Estimates for ideal, clean interfaces

surrogate r2SCAN+rVV10 run on P4/mmm TiAlN₂ (001) [rock salt (100)] on P3̄m1 La₂O₂S (0001) (remark: this method failed a lab check: work of separation) finished: work of separation = 1.46 J/m2
surrogate r2SCAN+rVV10 run on Fd3̄m Mg₂GeO₄ (110) on P2₁/c XeF₄ (102̄) finished: work of separation = 1.79 J/m2
surrogate r2SCAN+rVV10 run on I4/mcm Nb₅Ge₃ (211) on P3̄m1 NiTe₂ (0001) finished: work of separation = 1.98 J/m2
surrogate r2SCAN+rVV10 run on R3̄m NaTmS₂ (101̄4) on Pnnm In₄Se₃ (100) finished: work of separation = 0.87 J/m2